Estimated by a model fitted to DFT

formula, theory, remark, ideal work of separation [J m⁻²]
interface between CoAl(110) and In2O3(0001) (corundum structure), ML-estimated r2SCAN+rVV10, this method failed a lab check: a work of adhesion's change between two substrates, 1.8